Estimates, from a fitted model

For each compound: ML-estimated band gap [eV]; ML-estimated Debye temperature [kelvin]
Na2Se2O5: 4.93 313
AgGa0.1In0.9Te2: 1.02 159
CuGa0.4Cr0.6O2: 2.94 463
Ce0.99La0.01KSe4: 1.52 194
NaSb(PSe3)2: 1.89 167
hexagonal KCdBO3 [P-6, No. 174]: 3.87 343
LiTiAg3Se4: 1.71 174
Bi0.3SbSe3Tl2.7: 1.00 120
MgBe1.9Cd0.1As2: 1.30 406
SiTeS: 2.27 165
Er2Mn2S5: 1.97 274
YCr2ClO4: 2.72 473
triclinic Na2BiCl5O20 [P-1, No. 2]: 4.72 265
Zn2S3O8: 5.06 328
Cs0.3Rb0.7SnCl3: 3.28 162
C2N2NiO6Si2: 4.47 471
NaCeHgSe3: 1.82 174
Ag1.1Ba6Sn5.9S16: 1.81 227
Zn3P1.2Sb0.8: 0.70 264
K2CaTa2O7: 3.97 443
RbGaSe2: 2.71 174
Sr0.8Ag0.2MgSnSe4: 1.74 209
VAg(BrO4)2: 2.20 252
cubic CsTeBr2Cl0.25I0.75 [Pm-3m, No. 221]: 1.69 119